Machine-learning estimates, not calculations

R-3m As(0001) on P63mc GaN(0001)B
functional: surrogate r2SCAN+rVV10
remark: this method failed a lab check: work of separation
work of separation: 0.84 J/m²

Pd13Te3 (100) grown on Te (10-10)
functional: surrogate r2SCAN+rVV10
remark: this method failed a lab check: work of separation
work of separation: 1.73 J/m²

Cr (100) grown on LaYO3 (001)
functional: surrogate r2SCAN+rVV10
remark: this method failed a lab check: work of separation
work of separation: 1.56 J/m²

Cu (111)/SrSnO3 (001)
functional: surrogate r2SCAN+rVV10
remark: this method failed a lab check: a work of adhesion's change between two substrates
work of separation: 1.59 J/m²

HoTl (100) grown on YNiSb (110)
functional: surrogate r2SCAN+rVV10
remark: this method failed a lab check: work of separation
work of separation: 2.32 J/m²

B6As (10-11) grown on Sr2ZnN2 (110)
functional: surrogate r2SCAN+rVV10
work of separation: 1.68 J/m²

P6/mmm YSi2(11-20) on I222 Ag2BaSnS4(010)
functional: surrogate r2SCAN+rVV10
remark: this method failed a lab check: work of separation
work of separation: 0.63 J/m²

Pnma Ni2Si(100) on Fm-3m Pt(111)
functional: surrogate r2SCAN+rVV10
work of separation: 4.18 J/m²

V3B2 (110) grown on BaZnOS (010)
functional: surrogate r2SCAN+rVV10
remark: this method failed a lab check: work of separation
work of separation: 1.8 J/m²

Ca2ZnN2 (110) grown on Ba2TiSi2O8 (110)
functional: surrogate r2SCAN+rVV10
work of separation: 1.76 J/m²

TaN (11-20) [P-6m2] grown on Ag3Sn (100)
functional: surrogate r2SCAN+rVV10
work of separation: 2.25 J/m²

Pt2Si (112) grown on Rh (100)
functional: surrogate r2SCAN+rVV10
work of separation: 4.06 J/m²